These calculated values have been blurred a little, so none is exact.

Applied to the Bi(0001)–ML ZrSe3 interface (remark: the sheet didn't stay whole), approximate r2SCAN+rVV10 gives the unrelaxed work of adhesion as about 0.19 J/m2.
With exchange and correlation described by approximate r²SCAN, the (+/0) thermodynamic transition level above the valence band edge for the Ti_Si-O_i associate in 4H-SiC (P6_3mc, No. 186) is -0.3 eV.
For the (0/-) thermodynamic transition level above the valence band edge of the P_Si-V_Si associate in β-Si3N4 (P6_3/m, No. 176) (remark: the host may rearrange around P_Si–v_Si(0); the host may rearrange around P_Si–v_Si(-1); P_Si–v_Si can rearrange into a lower defect), approximate HSE06 yields about 1.05 eV.
For the ΔE_m for migration in the (0 0 1) plane of Ni_i migration in wurtzite BeO (neutral charge state), approximate r²SCAN yields about 0.73 eV.
For the E_bind for (Si_Hf-Si_Hf)²⁻ formed from Si_Hf⁻ + Si_Hf⁻ (energy cost of separating the pair) for the Si_Hf-Si_Hf associate in HfSiO4 (I4_1/amd, No. 141), the approximate HSE06 value is 3.29 eV.
For the Sr3P4(010)/BaSe3(101) heterointerface, we find the approximate r2SCAN+rVV10 with HSE06 band edges E_v(film) - E_v(substrate) to be about 1.40 eV.
When Te_As or Te_P at the In0.5Ga0.5As/InP(001) interface (at a coverage of 0.72 × 10¹⁴ atoms cm⁻²) is treated with approximate r²SCAN, the energy to transfer the dopant from the InP interior to the interface is -0.10 eV.
Entry for the C_O-Sc_Hf associate in ordered Hf0.5Zr0.5O2 (Pc, No. 7, alloy in an ordered configuration): approximate r²SCAN E_bind for (C_O-Sc_Hf)⁺ formed from C_O²⁺ + Sc_Hf⁻ (energy cost of separating the pair) = 0.5 eV.
What does approximate r2SCAN+rVV10 give for the ideal work of separation (W_sep) of the interface between Nb(110) and monoclinic tungsten trioxide-type WO3(001) (remark: this method failed its lab check)? about 2.68 J/m2.
As for the interface between Ga(010) and SiO2(100) (rutile type), the electron barrier height with approximate r2SCAN+rVV10 with HSE06 band edges comes out at about 2.27 eV.
[approximate r²SCAN] The upper limit of the migration energy for three-dimensional diffusion for In_i migration in monoclinic ZrO2 (1+ charge state) is 2.5 eV.
The E_bind for (Ge_Si-V_N)³⁻ formed from Ge_Si²⁻ + V_N⁻ (energy cost of separating the pair) for Ge on Si's site next to a vacancy of N in beta-Si3N4 (P63/m), according to approximate PBE0, is 1.32 eV.
Approximate r2SCAN+rVV10 with HSE06 band edges | a vertical Sb2Te3/ZrSe3 heterostructure of monolayers (remark: this method failed a lab check: barrier for holes) | E_v(bottom layer) - E_v(top layer) | about -0.48 eV
Checked the approximate r²SCAN upper limit of the migration energy for three-dimensional diffusion for vacancy-assisted diffusion of substitutional Ga on Si sites in 4H-SiC (2- charge state, unpaired electrons: 3) (remark: The lowest form has the vacancy as far from the guest as the definition allows, so they may repel, and be kept together only by the definition; At the lowest form or the saddle a carrier is only weakly bound, and spreads over much of the supercell; If the spin changes on the way, to 1 unpaired electrons, the barrier in r2SCAN could be as low as 3.64 eV; If the spin changes on the way, to 1 unpaired electrons, the barrier in HSE06 could be as low as 3.52 eV) and got 4.5 eV.
